Estimated by a model fitted to DFT

zinc-blende indium phosphide, Hf_In-O_P associate by ML-HSE → Eb ((Hf_In-O_P)^{+} formed from Hf_In^{+} + O_P^{0}, > 0 is attractive) 0.26 eV
4H-silicon carbide (space group P63mc), As_C-F_i associate by ML-estimated HSE → Eb (neutral defects, > 0 is attractive) 3.78 eV